ML-r²SCAN gives Ca2MnFeSb2 [P21/m] an elastic stiffness constant C33 of 88 GPa.